ML estimates (not simulated directly)

ML-GGA-PBEsol run on Sc7In2Te2 (C2/c) finished: ΔEf = -0.66 eV per atom